Estimated by a model fitted to DFT

Calculations on Mg<sub>2</sub>GeO<sub>4</sub>(111) [Fd-3m]/MgAl<sub>2</sub>O<sub>4</sub>(111) [Fd-3m] with ML-r2SCAN+rVV10 yield a work per unit area to separate the interface into two free surfaces of 4.73 J/m². Calculations on MgSe<sub>2</sub>(100) [Pa-3]/HfPdSn(100) [F-43m] with ML-r2SCAN+rVV10 yield a work per unit area to separate the interface into two free surfaces of 1.74 J/m². With ML-r2SCAN+rVV10, we obtain for Al<sub>2</sub>O<sub>3</sub>(01-12) [R-3c]/K<sub>2</sub>SnCl<sub>6</sub>(100) [Fm-3m] a work per unit area to separate the interface into two free surfaces of 0.42 J/m². Calculations on Cs(110) [Im-3m]/ThCu<sub>2</sub>P<sub>2</sub>(0001) [P-3m1] with ML-r2SCAN+rVV10 (remark: this method failed a lab check: work of separation) yield a work per unit area to separate the interface into two free surfaces of 0.83 J/m². Calculations on R-3m LiPb(10-11) on R-3 BaSnF6(01-12) with ML-r2SCAN+rVV10 (remark: this method failed a lab check: work of separation) yield a work per unit area to separate the interface into two free surfaces of 0.94 J/m². Calculations on RbTmO<sub>2</sub>(10-14) [R-3m]/ZnGeP<sub>2</sub>(110) [I-42d] with ML-r2SCAN+rVV10 yield a work per unit area to separate the interface into two free surfaces of 0.76 J/m². Calculations on Cmce Bi2TeO6(010) on Cmcm La3TaO7(100) with ML-r2SCAN+rVV10 yield a work per unit area to separate the interface into two free surfaces of 1.11 J/m². With ML-r2SCAN+rVV10, we obtain for ZrSiS(001) [P4/nmm]/Ta<sub>2</sub>Ni(110) [I4/mcm] a work per unit area to separate the interface into two free surfaces of 2.92 J/m². Calculations on VFeSb(100) [F-43m]/ThOS(001) [P4/nmm] with ML-r2SCAN+rVV10 yield a work per unit area to separate the interface into two free surfaces of 2.16 J/m². Calculations on La(111) on top of YVO<sub>4</sub>(110) with ML-r2SCAN+rVV10 (remark: this method failed a lab check: a work of adhesion's change between two substrates) yield a reversible work per unit area to separate the interface into two free surfaces of 1.53 J/m². Calculations on YPo(100) [Fm-3m]/LaMg<sub>3</sub>(111) [Fm-3m] with ML-r2SCAN+rVV10 yield a work per unit area to separate the interface into two free surfaces of 0.95 J/m². Calculations on TiAl(001) [P4/mmm]/Si<sub>3</sub>Ge(210) [P-4m2] [diamond structure (310)] with ML-r2SCAN+rVV10 (remark: this method failed a lab check: work of separation) yield a work per unit area to separate the interface into two free surfaces of 3.81 J/m². Calculations on Mn<sub>3</sub>Ga(001) [I4/mmm]/Cu<sub>2</sub>CdGeTe<sub>4</sub>(001) [I-42m] with ML-r2SCAN+rVV10 (remark: this method failed a lab check: work of separation) yield a work per unit area to separate the interface into two free surfaces of 1.9 J/m². With ML-r2SCAN+rVV10, we obtain for ZrPtGe(101) [Pnma]/CuAl(10-1) [C2/m] a work per unit area to separate the interface into two free surfaces of 3.22 J/m². Calculations on Pm-3m HfIr3(100) on R-3m YOF(0001) with ML-r2SCAN+rVV10 (remark: this method failed a lab check: work of separation) yield a work per unit area to separate the interface into two free surfaces of 0.81 J/m². Calculations on Nb(110) [Im-3m]/V<sub>5</sub>Si<sub>3</sub>(110) [I4/mcm] with ML-r2SCAN+rVV10 yield a work per unit area to separate the interface into two free surfaces of 4.61 J/m². Calculations on Fm-3m YSe(100) on Ibam Ti6Ge5(010) with ML-r2SCAN+rVV10 yield a work per unit area to separate the interface into two free surfaces of 1.69 J/m². Calculations on Fdd2 Y3Ge5(001) on R-3m CuInO2(11-20) with ML-r2SCAN+rVV10 (remark: this method failed a lab check: work of separation) yield a work per unit area to separate the interface into two free surfaces of 1.46 J/m². With ML-r2SCAN+rVV10, we obtain for Fm-3m Al(100) on F-43m ZnS(100) (remark: this method failed a lab check: work of separation) a work per unit area to separate the interface into two free surfaces of 0.92 J/m². With ML-r2SCAN+rVV10, we obtain for Ir(111) on top of SrMoO<sub>4</sub>(112) (remark: this method failed a lab check: a work of adhesion's change between two substrates) a reversible work per unit area to separate the interface into two free surfaces of 0.82 J/m². With ML-r2SCAN+rVV10, we obtain for ScRh<sub>3</sub>(111) [Pm-3m]/Ir(100) [Fm-3m] a work per unit area to separate the interface into two free surfaces of 5.16 J/m². Calculations on P-4m2 InGaAs2(100) [zincblende (110)] on Pmc21 AlInN2(100) [wurtzite (11-20)] with ML-r2SCAN+rVV10 yield a work per unit area to separate the interface into two free surfaces of 1.28 J/m². Calculations on NbAs(103) [I4<sub>1</sub>md]/Ni<sub>2</sub>Ge(100) [Pnma] with ML-r2SCAN+rVV10 yield a work per unit area to separate the interface into two free surfaces of 2.24 J/m². With ML-r2SCAN+rVV10, we obtain for CdSe(110) [F-43m]/AgGaTe<sub>2</sub>(110) [I-42d] a work per unit area to separate the interface into two free surfaces of 0.85 J/m². With ML-r2SCAN+rVV10, we obtain for PdSe<sub>2</sub>(001) [Pbca]/BaF<sub>2</sub>(110) [Fm-3m] a work per unit area to separate the interface into two free surfaces of 0.28 J/m². With ML-r2SCAN+rVV10, we obtain for Zr<sub>3</sub>Si(110) [P4<sub>2</sub>/n]/CoGe<sub>2</sub>(201) [Cmce] a work per unit area to separate the interface into two free surfaces of 3.99 J/m². Calculations on La(001) on ZrN(001) (rock salt structure) with ML-r2SCAN+rVV10 (remark: this method has passed no lab check, and failed one on pairs that react) yield a reversible work per unit area to separate the interface into two free surfaces of 1.87 J/m². Calculations on Pm-3n W(111) on Im-3m V(110) with ML-r2SCAN+rVV10 yield a work per unit area to separate the interface into two free surfaces of 5.85 J/m². With ML-r2SCAN+rVV10, we obtain for Nd<sub>2</sub>O<sub>2</sub>Se(0001) [P-3m1]/Ca<sub>4</sub>As<sub>2</sub>O(101) [I4/mmm] a work per unit area to separate the interface into two free surfaces of 0.83 J/m². Calculations on P63/mmc NiSb(10-10) on Fm-3m BaTe(100) with ML-r2SCAN+rVV10 (remark: this method failed a lab check: work of separation) yield a work per unit area to separate the interface into two free surfaces of 0.44 J/m². With ML-r2SCAN+rVV10, we obtain for Ca(110) [Fm-3m]/SrGa<sub>4</sub>O<sub>7</sub>(110) [C2/c] (remark: this method failed a lab check: work of separation) a work per unit area to separate the interface into two free surfaces of 2.27 J/m². With ML-r2SCAN+rVV10, we obtain for WSi<sub>2</sub>(110) [I4/mmm]/InS(010) [Pnnm] (remark: this method failed a lab check: work of separation) a work per unit area to separate the interface into two free surfaces of 1.62 J/m².